Surrogate-model predictions

rhombohedral LaAlO3 (R-3c), Ba on La's site next to Mg on Al's site | ML-DFT-HSE06 (remark: shallow levels aren't counted) | transition level ε(2+/1+) measured from the VBM: 0.09 eV